ML-DFT (r2SCAN) gives a-SiYScOxNy (Si:Y:Sc = 51:42:7, O:N = 63:37) (remark: a learned potential made the glass) a ΔE_f of -2.62 eV/atom.
ML-DFT (r2SCAN) predicts that amorphous As75Sr25 oxynitride with 14% N (remark: a learned potential made the glass) has a ΔE_f of -1.97 eV/atom.